Values estimated by a neural network for possibly hypothetical materials (not calculations):

ML-r²SCAN predicts that S4N4 (I-42m) has a bulk modulus of 8.0 GPa.
ML-r²SCAN predicts that triclinic Ge$_4$Si$_2$Sn (#2) has a bulk modulus of 72 GPa.
ML-r²SCAN predicts that hexagonal B$_5$N$_3$O$_3$ (#189) has a bulk modulus of 91 GPa.
ML-r²SCAN gives monoclinic Be$_{13}$C$_5$N$_2$ (#8) a bulk modulus of 199 GPa.
ML-r2SCAN+rVV10 gives TlRh5S8 (P-1) a bulk modulus of 81 GPa.
ML-r²SCAN gives triclinic LiN$_{20}$Sr$_8$Ta$_7$Zn$_4$ (#1) a bulk modulus of 92 GPa.
ML-r²SCAN gives orthorhombic O$_{10}$Sn$_2$Ti$_3$ (#60) a bulk modulus of 218 GPa.
ML-r2SCAN+rVV10 predicts that triclinic S$_{18}$Y$_{11}$ (#1) has a bulk modulus of 78 GPa.